Estimates from a network trained on simulations for possibly hypothetical materials.

When the MgSi₂Fe₂O₈ (100) surface [No. 2] (from the bulk band edges) is calculated with ML-HSE06, the conduction band minimum below the vacuum level is 4.8 eV.